compound; space group; method; shear modulus [GPa]
Be3N2; P63/mmc; ML-r2SCAN+rVV10; 182
intermetallic Mg3Al4Pd8Ru; P1, No. 1; ML-r2SCAN meta-GGA; 50
LaYAsSe; R3m; ML-r2SCAN+rVV10; 48
intermetallic BaSc3; Pm, No. 6; ML-r2SCAN meta-GGA; 16
Cu3BaSi2Te10; Pnma, No. 62; ML-r2SCAN+rVV10; 15
praseodymium iridium telluride PrIrTe; F-43m, No. 216; ML-r2SCAN+rVV10; 40
RbNaMn8Ge2Pt2; P4/nmm, No. 129; ML-r2SCAN meta-GGA; 26
rubidium uranium oxide Rb3U4O12; R-3m, No. 166; ML-r2SCAN+U; 62